Task: estimate the ML-r2SCAN result for Au₂HgSiSe₄ (I4̄2m).
Answer: longitudinal elastic wave velocity (v_l) 3.06 km s⁻¹

Q: What does ML-r2SCAN give for Ag₃AlSn₄ (P4/mmm)?
A: The longitudinal elastic wave velocity (v_l) is 3.25 km s⁻¹.

Q: What does ML-r2SCAN give for Ca₂LaSi (Amm2)?
A: The longitudinal elastic wave velocity (v_l) is 4.48 km s⁻¹.

Q: What does ML-r2SCAN give for RuZn₄Pt₄ (I4/mmm)?
A: The longitudinal elastic wave velocity (v_l) is 4.47 km s⁻¹.